Q: What does ML-r2SCAN+rVV10 give for ML SnSe2 contacted by Pb (100)?
A: The unrelaxed work of adhesion is 0.65 J/m².

Task: estimate the ML-r2SCAN+rVV10 result for ML α-In2Se3 (tetrahedral In down) contacted by Cu (111).
Answer: unrelaxed work of adhesion 0.70 J/m²